Machine-learning estimates, not calculations

PtSi (100) [Pnma] deposited on Y₃Ge₅ (011) [Fdd2] was studied in surrogate r2SCAN+rVV10, where its work of interfacial separation equals 2.4 J/m².